Substitutional Li on the S site (Li(S)) in orthorhombic Sn4OS3 [Pmn2_1] (defect formation energy minimized over growth conditions) was studied in ML-r2SCAN with HSE06 band edges (remark: further charges may be stable), where its energy of defect formation with the Fermi level at the gap centre equals 1.30 eV.

La on Ba's site in Ba3Y2O6 [I4/mmm] (in the growth that favours it most) was studied in ML-r2SCAN with HSE06 band edges (remark: further charges may be stable), where its energy of defect formation with the Fermi level at the gap centre equals -1.56 eV.

Interstitial Sc in ScNbO4 [Pnc2] (in the growth that favours it most) was studied in ML-r2SCAN with HSE06 band edges (remark: further charges may be stable), where its energy of defect formation with the Fermi level at the gap centre equals -0.76 eV.

Within ML-r2SCAN+rVV10 with HSE06 band edges, Te vacancy in Hg2Cd2ZnTe5 [Cm] (in the growth that favours it most) (remark: further charges may be stable) is found to have an energy of defect formation with the Fermi level at the gap centre of 1.38 eV.